Machine-learning estimates, not calculations

surrogate r2SCAN predicts that diffusing Ti interstitials in the +1 charge state in cuprite Cu2O has a migration enthalpy of 0.68 eV.